{"compound": "monoclinic Cu2Ge", "space_group": "P2_1/c, no. 14", "method": "ML-r²SCAN", "vib. free energy (298 K) [meV/atom]": -32}